Predictions of a model fitted to DFT for materials that may not exist (not calculations)

When ZnVPO6 (P-31c) is calculated with ML-HSE06, the estimated band gap is 2.60 eV. We ran ML-r²SCAN and r²SCAN+rVV10 on monoclinic Sn2N5 (No. 9) and found that its static dielectric constant is 15.7. When hexagonal PtMoO2S2 (No. 187) (temperature: 300) is calculated with ML-r²SCAN+rVV10, the mean lattice thermal conductivity with one isotope of each element at 300 K by the Boltzmann equation in r2SCAN is 92 W/(m K). When monoclinic Hg6Se2SBr3ClF2 (No. 12) is calculated with ML-r²SCAN+rVV10, the estimated band gap is 2.02 eV. When LaTbFe7Ge6C (Cmcm) is calculated with ML-r²SCAN, the shear modulus is 71 GPa. When NaPdSbS3 (P212121) is calculated with ML-r²SCAN, the electronic permittivity by r2SCAN is 8.1. We ran ML-HSE06 on monoclinic Os2CuAl3 (No. 5) and found that its estimated band gap is 0.38 eV. We ran ML-r²SCAN on rhombohedral InTiO3F (No. 166) and found that its electronic permittivity by r2SCAN is 4.15. When the trigonal KTlIn2W4O16 (10-12) surface (No. 164) (from the bulk band edges) is calculated with ML-HSE06, the ionization energy is 8.23 eV. We ran ML-DD-RSH-CAM on V_O in cubic Sr(NO3)2 (No. 205) (remark: further charges may be stable) and found that its transition level above valence band (+1/0) is 3.40 eV. We ran ML-r²SCANh on monoclinic ZnMnSi2O6 (No. 15) (remark: without LO-TO splitting) and found that its highest zone-center phonon is 1071 cm⁻¹. We ran an ML model of a learned potential on amorphous Ge24S76 and found that its density is 2.27 g/cm³.